Estimates from a network trained on simulations for possibly hypothetical materials.

Formula  Symmetry  Case  Theory  Remark  Result
Cl9Mn3RbTl2  R-3m  -  ML-r2SCAN+U+rVV10  -  estimated electronic band gap Eg with SOC included 3.9 eV
GaGeSbO6  P1  -  ML-DFT (r2SCAN)  -  r2SCAN Eg w/o SOC 2.3 eV
BrINa2  P3m1  -  ML-r2SCAN shifted to the HSE06 gap + spin-orbit coupling  -  Abbe number Vd 27
orthorhombic CrGdO3  -  -  ML-r2SCAN+U  -  magnon bandwidth W 10 meV
Al2InPt7  P63/mmc  -  ML-DFT (r2SCAN)  -  interband part of Im ε(ω) at a photon energy of 2 eV 27
Al4GeO4  Cmc2_1  -  ML-DFT (r2SCAN)  -  polaronic electron mass 0.5 m0
BiCl9Co2  C2  -  ML-r2SCAN+U and HSE06  -  electronic polarisability 39 Å³ per formula unit
AlFeSr2  I4/mmm  -  ML-DFT (r2SCAN)  -  wavelength of the dip in reflectivity 501 nm
Ca7MgCd8Te16  P-1  -  ML-r2SCAN+rVV10  -  elastic stiffness constant C66 21 GPa
Sm8U2BW6O46  Cmmm  -  ML-r2SCAN+U  -  density 6.1 g cm⁻³
MoNiTi2  P4/mmm  -  ML-DFT (r2SCAN)  -  interband part of Im ε(ω) at a photon energy of 1 eV 44
C3PSi4Y4  P31m  -  ML-DFT (r2SCAN)  -  total DOS at the Fermi energy 0.24 per eV per atom
SrLa2Sn  R-3m  -  ML-DFT (r2SCAN)  -  minimum Drude plasma frequency over polarization directions 2.1 eV
LaScTe2  R3m  -  ML-DFT (r2SCAN)  -  wavelength of the dip in reflectivity 559 nm
CdHg3S4  I-42m  N_S, in the growth environment that most promotes this defect  ML-r2SCAN+rVV10 with HSE06 band edges  further charges may be stable  ΔEf(q = +1) with the Fermi energy at the VBM 4.0 eV
In5Ti3  P4/mmm  -  ML-DFT (r2SCAN)  -  electronic DOS at the Fermi energy 0.52 per eV per atom